Machine-learning estimates, not calculations

At the ML-estimated r2SCAN+rVV10 level, the ScSb (100)/Ag (100) interface shows a work of separation per unit area of 1.65 J m⁻². At the ML-estimated r2SCAN+rVV10 level, the NbGe₂ (0001)/InF₃ (01-12) interface (remark: this method failed a lab check: work of separation) shows a work of separation per unit area of 1.38 J m⁻². At the ML-estimated r2SCAN+rVV10 level, the AuZn (100)/AlB₂ (0001) interface shows a work of separation per unit area of 2.52 J m⁻². At the ML-estimated r2SCAN+rVV10 level, the Ti₄O₅ (001)/Mg (0001) interface shows a work of separation per unit area of 1.04 J m⁻². At the ML-estimated r2SCAN+rVV10 level, the MoB₂ (10-14)/AlB₂ (0001) interface shows a work of separation per unit area of 3.15 J m⁻². At the ML-estimated r2SCAN+rVV10 level, Sr (001) in contact with Ca-terminated CaZrO₃ (010) (remark: this method failed a lab check: a work of adhesion's change between two substrates) shows an interface separation energy of 0.87 J m⁻². At the ML-estimated r2SCAN+rVV10 level, the V₃Ge (110)/Y₂C (0001) interface shows a work of separation per unit area of 2.65 J m⁻². At the ML-estimated r2SCAN+rVV10 level, Fm-3m HgPo(110) on Pm-3m TaIr3(110) shows a work of separation per unit area of 2.96 J m⁻². According to ML-estimated r2SCAN+rVV10, the CoAl (111)/t-HfO₂ (101) interface (remark: this method failed a lab check: work of separation) has a work of separation per unit area of 1.91 J m⁻². At the ML-estimated r2SCAN+rVV10 level, the Ta (110)/Ag (111) interface shows a work of separation per unit area of 3.11 J m⁻². According to ML-estimated r2SCAN+rVV10, the SnWO₄ (010)/MgI₂ (0001) interface has a work of separation per unit area of 0.17 J m⁻². According to ML-estimated r2SCAN+rVV10, Li(110) on CaWO4(112) (scheelite structure) (remark: this method failed a lab check: a work of adhesion's change between two substrates) has an interface separation energy of 1.14 J m⁻². According to ML-estimated r2SCAN+rVV10, the Mg₂V₂O₇ (001)/PrNbO₄ (22-1) interface has a work of separation per unit area of 1.4 J m⁻². At the ML-estimated r2SCAN+rVV10 level, the SrSn (001)/Hf₃Al₃C₅ (0001) interface shows a work of separation per unit area of 1.76 J m⁻². At the ML-estimated r2SCAN+rVV10 level, the HfSiO₄ (100)/PbSe (110) interface shows a work of separation per unit area of 0.9 J m⁻². At the ML-estimated r2SCAN+rVV10 level, Fm-3m YB12(100) on Fm-3m HoS(100) shows a work of separation per unit area of 2.18 J m⁻².